A fitted model's guesses for possibly hypothetical materials (not calculations).

When glassy Ti–Si–O–N (18.7 at.% Ti, 16.6 at.% Si, 53.1 at.% O and 11.7 at.% N) is calculated with ML-r2SCAN+rVV10 (remark: a learned potential made the glass), the Young's modulus E is 109 GPa.

When glassy GeSiS (atomic ratio Ge:Si:S = 30:3:67) is calculated with an ML model of a learned potential, the mass density (ρ) is 2.3 g/cm³.

We ran ML-r2SCAN with hybrid band edges on 4H-SiC covered by amorphous Hf0.5Sc0.5O1.5N0.17 (remark: a learned potential made the glass; this method failed a lab check) and found that its band offset CBM(insulator) − CBM(semiconductor) is 0.5 eV.

We ran ML-r2SCAN meta-GGA on CdF2 [P42/mnm, #136] and found that its αV/3 at 300 K is 7 ppm/K.

When Ho on Zn's site in Zn2TeSe [R3m] (in the growth that favours it most) is calculated with ML-r2SCAN+rVV10 with HSE06 band edges (remark: further charges may be stable), the E_form (EF at midgap) is 1.3 eV.

When the β-Al1.25In0.5Ga0.25O3/β-Al0.75In0.25GaO3 heterojunction grown on β-Ga2O3(010) is calculated with an ML model of a dielectric-dependent hybrid + SOC (remark: this method failed a lab check), the band offset VBM(first layer) − VBM(second layer) is -0.2 eV.

We ran ML-r2SCAN+U on a (311)-oriented surface of Ba2CrMoO6 [C2/m, #12] (from the bulk band edges) and found that its ionization potential is 4.4 eV.

We ran ML-r2SCAN+rVV10 on glassy SiSeS (atomic ratio Si:Se:S = 57:22:21) (remark: a learned potential made the glass) and found that its mass density (ρ) is 2.7 g/cm³.

When a-SiO2/a-HfO2 (oxide layer: 50% Ga + 50% Yb) is calculated with ML-r2SCAN meta-GGA (remark: a learned potential made the glass; this method failed a lab check; the HfO2 is largely crystalline), the threshold voltage shift ΔVth is -0.07 V.

When C35H4 [P-1, #2] is calculated with ML-r2SCAN+rVV10, the estimated energy band gap is 0.0 eV.

We ran ML-r2SCAN meta-GGA on F in Co at 600 K and found that its free energy of grain boundary segregation is -1.3 eV.

When Ca2SrTeO6 [R-3, #148] is calculated with ML-r2SCANh, the high-frequency relative permittivity is 3.2.

When the ZnSTe (Te fraction 0.375)/InAlP (In fraction 0.375) heterojunction grown on GaAs0.75P0.25(001) is calculated with ML-HSE06 + SOC (remark: this method failed a lab check), the band offset CBM(second layer) − CBM(first layer) is -0.2 eV.

When Rb6AlP3 [P21/m] is calculated with ML-r2SCAN+rVV10 (remark: without LO-TO splitting), the ω_max(Γ) is 420 cm^-1.

We ran ML-r2SCAN+rVV10 on a hexagonal La(0001)/BaMoO3(111) junction (remark: this method failed a lab check) and found that its work of interfacial separation is 2.6 J/m2.

When amorphous ZrO2 covered by RuW is calculated with ML-r2SCAN meta-GGA (remark: a learned potential made the glass; this method failed a lab check), the effective work function (EWF) is 4.2 eV.

When a neutral In vacancy defect (VIn) in Sc2In2N [R-3m, #166] (at the In-rich extreme) is calculated with ML-r2SCAN meta-GGA, the defect formation energy is 1.4 eV.

When the interface between RuAl(110) and fluorite-structured CoSi2(111) is calculated with ML-r2SCAN+rVV10 (remark: this method failed a lab check), the work of separation (WoS) is 3.9 J/m2.

When double-layer RhTe is calculated with ML-r2SCAN+rVV10 (remark: this method failed a lab check), the interlayer separation energy is 0.69 J/m2.

We ran ML-r2SCAN+rVV10 with HSE06 band edges on a KCl(100)/RuAl2(111) heterostructure and found that its band offset VBM(film) − VBM(substrate) is -5.1 eV.

We ran ML-r2SCAN meta-GGA on glassy La23.5Y11.4Si4.3O60.9 (remark: a learned potential made the glass) and found that its estimated band gap (tail states included) is 4.0 eV.

When Ga2TaPt [P4/mmm] is calculated with ML-r2SCAN meta-GGA, the Drude plasma energy ħΩ_p is 5.5 eV.

When a (130)-oriented surface of BeGe3O7 [Cmcm, #63] is calculated with ML-RPBE, the DFT-RPBE adsorption energy E_ads of C is 4.3 eV.

When Hf5Ga3 in contact with β-Ga2O3(100) is calculated with ML-r2SCAN with HSE06 band edges (remark: this method failed a lab check), the φBn is 0.1 eV.